compound  theory  remark  electron Schottky barrier [eV]
Ni₃S₂ (011̄2) deposited on Si₃Ge (210) [diamond structure (310)]  ML-r²SCAN+rVV10 with HSE06 band edges  this method failed a lab check  0.49
MoP (101̄0) deposited on MgO (100)  ML-r²SCAN+rVV10 with HSE06 band edges  this method failed a lab check  4.78